- Ga3BC3 in P6_3/mmc, (10-10) facet: an ML model of the study of adsorption in HSE06 (starting from r²SCAN's structures) hydrogen adsorption energy calculated with the HSE06 hybrid functional -0.32 eV
- Ge2FeWO6 in Immm, pair of Fe_W and W_Fe antisite defects, charge: 0: ML-r²SCAN+U close anti-site pair energy 1.44 eV
- Y3Au2Zn4 in C2/m: ML-r2SCAN plasma frequency ωp 4.45 eV
- BaAl2S(BiS3)2 in R32, Si on the Bi site: ML-HSE06 (remark: further charges may be stable) (0/−) CTL above the VBM 1.76 eV